Machine-learning estimates (not first-principles results):

Crystal	Space group	Theory	G [GPa]
monoclinic ordered MgS0.5Se0.5	No. 8	ML-r2SCAN+rVV10	18.6